Estimates, from a fitted model

Columns: ML-estimated highest optical phonon frequency [cm⁻¹]; ML-estimated enthalpy of formation ΔH_f [eV/atom]; ML-estimated volume per atom [Å³]
Ag2 Pb1 S4 Si1 = 541 -0.50 22
KIrH<sub>4</sub>C<sub>2</sub>ClO<sub>6</sub> = 3247 -1.25 13.1
Mg1 O1 P1 Pr1 = 449 -2.31 18.6
Mg2As1.48P0.52O7 = 1128 -2.37 11.5
Fe1 O6 Ru1 Sm2 = 651 -2.64 11.8
Sc0.4V4Ga0.6S8 = 445 -1.17 17.5
NdSc3P4O12 = 1066 -3.13 13.8
Ge2 Ru2 Sc1 = 334 -0.65 15.9
Ta<sub>0.7</sub>W<sub>0.3</sub>BrS<sub>4</sub> = 517 -0.66 24
Ca11Ge3O8 = 490 -2.48 18.0
Cs2 Mn1 Ni1 P6 Si6 = 565 -0.41 22
C2 K1 Li1 Pd1 = 1919 -0.09 19.4
SrScSb = 211 -0.95 29
Sb0.25As2.75S2 = 394 -0.14 25
La<sub>0.58</sub>Ca<sub>0.42</sub>MnO<sub>3</sub> = 654 -2.82 11.3
PdAgS2 = 371 -0.25 18.7
In1 Ni2 O6 Ta1 = 763 -2.05 10.9
Sc<sub>0.2</sub>Ti<sub>0.8</sub>CaO<sub>3</sub> = 801 -3.47 11.4
P1 Pb1 = 173 -0.08 24
Cd3 Ge3 Sc2 Se12 = 319 -0.84 25
NbN2O = 997 -1.20 11.1
Y2Eu3Si7 = 400 -0.72 21
Ce1 Zn6 (Pm-3m) = 233 -0.29 17.6
Cu5 Ga3 = 256 -0.10 13.2